These calculated values have been blurred a little, so none is exact.

Checked the approximate HSE06 + spin-orbit coupling Ec(ZnTe) - Ec(GaAs0.25Sb0.75) for GaAs0.25Sb0.75/ZnTe on ZnTe(110) (remark: this method failed a lab check: barrier for electrons) and got about 1.1 eV.
Checked the approximate r²SCAN Eb(sol–vac) (attraction positive) for Ru-vacancy-assisted migration of Ru-site W in hcp Ru (#194) and got about 0.03 eV.
Property: E_CBM - E(−1/0); system: the Be-S pair (BeC–SC) in cubic diamond (C); approximate HSE value: 0.21 eV.
Within approximate r²SCAN (VASP, relaxed), the segregation energy relative to the bulk for C_Ge on the film side of the a-Ti0.50(Si,Ge)0.50/Si0.5Ge0.5 contact (sample 5, site 5, neighbors: 4 Ti + 1 Ge + 1 Si) comes to about -0.8 eV.
Based on approximate HSE, the pair binding energy (> 0 is attractive) for neutral defects for the Al-C pair (AlB–CN) in h-BN (#194) is estimated at about -0.5 eV.
The approximate HSE06 + spin-orbit coupling prediction for the Ev(GaSb) - Ev(In0.375Al0.625As0.5Sb0.5) of the GaSb–In0.375Al0.625As0.5Sb0.5 heterointerface on GaSb(001) is about 0.3 eV.
For S migration by the vacancy mechanism in Si2N2O (Cmc21, orthorhombic, on N's site, paired with a vacancy of N, charge +2) (remark: At the highest saddle the closed shell isn't the lowest electronic state), approximate r²SCAN gives the upper bound to the energy barrier for migration in three dimensions as 6.9 eV.
For interstitial Li at the Ge/Si0.25Ge0.75(001) interface (incorporated dose: 0.79x10^14 at/cm2) (remark: the alloy is an ordered stand-in), approximate r²SCAN gives the energy to transfer the dopant from the Si0.25Ge0.75 interior to the interface as 0.02 eV.
For the Al0.3125Ga0.6875N–GaN heterointerface on AlN(0001) (remark: this method failed a lab check: barrier for holes), the Ev(Al0.3125Ga0.6875N) - Ev(GaN) at the approximate HSE06 + spin-orbit coupling level of theory is -0.4 eV.
The entry for a CdCl2/PtTe2 heterobilayer records the approximate r²SCAN+rVV10 with HSE06 band edges Ec(CdCl2) - Ec(PtTe2) as 0.17 eV.
In this work, the E(−1/0) - E_VBM for the Si-vacancy pair (SiAl–VAl) in zinc-blende AlAs (#216) (remark: Si_Al–v_Al can rearrange into a lower defect) at the approximate r²SCAN level is 0.71 eV.
Our approximate r²SCAN+rVV10 with HSE06 band edges estimate of the ΦBp for a Bi3Se4 (0001)/rhombohedral MoS2 (0001) Schottky contact (remark: this method failed a lab check: a barrier's change between two metals on one substrate) is about 1.0 eV.
The table lists the approximate HSE06 + spin-orbit coupling Ev(In0.1875Ga0.8125As0.5625P0.4375) - Ev(In0.4375Al0.5625As0.375P0.625) for the In0.1875Ga0.8125As0.5625P0.4375–In0.4375Al0.5625As0.375P0.625 heterointerface on GaAs(001) as 0.40 eV.
Result for substitutional Be on the Al or In site at the In0.5Al0.5As/InP(001) heterointerface (incorporated dose: 1.43x10^14 at/cm2), approximate r²SCAN level, energy to transfer the dopant from the InP interior to the interface: about -0.16 eV.
Evaluating the E(−2/−1) - E_VBM for the C-Na pair (C_{Si}–Na_{i}) in low quartz (SiO2) (remark: the host may rearrange around C_Si–Na_i(-1); the host may rearrange around C_Si–Na_i(-2); some electrons of C_Si–Na_i(-2) may be the host's own; C_Si–Na_i can rearrange into a lower defect) with approximate HSE gives about 7.30 eV.
Density functional theory with approximate r²SCAN (VASP, on a learned potential's structure, grain ang: 14, mesh ang: 32, relaxed ang: 10) puts the energy of segregation per defect for a (11-22) grain boundary in Ru with C in hole 2 and C in hole 3 at -0.9 eV.
We consider P_Ge on the film side of the a-Ti0.33(Si,Ge)0.67/Si0.5Ge0.5 contact (sample 4, site 4, neighbors: 2 Ti + 3 Ge + 1 Si), for which the approximate HSE06 + spin-orbit coupling ΔΦBn is 0.0 eV.
The short answer is that the approximate r²SCAN (VASP, relaxed) segregation energy relative to the bulk for As_Si at the a-Ti0.62(Si,Ge)0.38/Si0.5Ge0.5 contact (sample 3, plane 2, site 1, neighbours: 1 Ge, 3 Si) is -1.22 eV.
